Approximate values from a learned model for materials that may not exist (not calculations).

Within ML-r2SCAN meta-GGA, BaCuPS4 (C2) is found to have a r2SCAN gap without the coupling of 1.92 eV. Within ML-r2SCAN meta-GGA, C16H16N2O4S (C2/c) is found to have a r2SCAN gap without the coupling of 2.55 eV. Within ML-r2SCAN meta-GGA, Cs4PoTe (P4/mmm) is found to have a r2SCAN gap without the coupling of 1.92 eV. Within ML-r2SCAN meta-GGA, BiCrBPTe6 (P-1) is found to have a r2SCAN gap without the coupling of 0.60 eV. Within ML-r2SCAN meta-GGA, Bi15H15Br2Cu2N3O3 (P-1) is found to have a r2SCAN gap without the coupling of 0.41 eV. Within ML-r2SCAN meta-GGA, Bi2Mn4O17 (P-1) is found to have a r2SCAN gap without the coupling of 1.35 eV. Ba2PBr (R-3m) was studied in ML-r2SCAN meta-GGA, where its r2SCAN gap without the coupling equals 1.48 eV. GdIrO3 (R-3) was studied in ML-r2SCAN meta-GGA, where its r2SCAN gap without the coupling equals 1.72 eV. Within ML-r2SCAN meta-GGA, Y4P21I (Cmcm) is found to have a r2SCAN gap without the coupling of 1.00 eV. Within ML-r2SCAN meta-GGA, KPbLaBr6 (P312) is found to have a r2SCAN gap without the coupling of 4.01 eV. KAg3B4C16O32 (P-1) was studied in ML-r2SCAN meta-GGA, where its r2SCAN gap without the coupling equals 2.69 eV. Within ML-r2SCAN meta-GGA, CsMg4P3 (C2/c) is found to have a r2SCAN gap without the coupling of 1.84 eV. C13H15ClO7 (P1) was studied in ML-r2SCAN meta-GGA, where its r2SCAN gap without the coupling equals 3.37 eV. Within ML-r2SCAN meta-GGA, TlIn4I2Br2 (P-1) is found to have a r2SCAN gap without the coupling of 0.51 eV. Within ML-r2SCAN meta-GGA, KBrF6 (C2/m) is found to have a r2SCAN gap without the coupling of 3.96 eV. Within ML-r2SCAN meta-GGA, P4O6 (Fd-3m) is found to have a r2SCAN gap without the coupling of 4.80 eV.